Rough figures, taken from calculations and perturbed at random.

In the approximate HSE06 description of Hf on Si's site next to a vacancy of Si in alpha-quartz SiO2 (P3221) (remark: the host may rearrange around Hf_Si–v_Si(-1); Hf_Si–v_Si(-4) can rearrange into a lower defect; Hf_Si–v_Si(-4) has rearranged away from the named sites; Hf_Si–v_Si(-4) may not be converged; Hf_Si–v_Si can rearrange into a lower defect), the transition level below conduction band (-1/-4) is 1.76 eV.
The approximate HSE06 functional places the migration barrier (within the (0 0 1) plane) for diffusion of the Sn_Ga-V_Ga complex in GaN (gallium nitride) (q=-2) at about 2.8 eV.
Next is Au in Ni at 400 K, where approximate r2SCAN puts the segregation energy at the deepest site at -1.23 eV.
Result for Bi(01-12) [R-3m] deposited on BAs(110) [F-43m] (remark: this method failed a lab check: a barrier's change between two metals on one substrate), approximate r2SCAN+rVV10 with HSE06 band edges level, hole barrier: about 0.3 eV.
Entry for the Si0.75Ge0.25/Si(001) heterojunction with Cu incorporated interstitially at the interface (sheet concentration of 1.69×10¹⁴ atoms/cm²) (remark: the alloy is an ordered stand-in): approximate r2SCAN segregation energy (from the interior of Si) = about -0.06 eV.
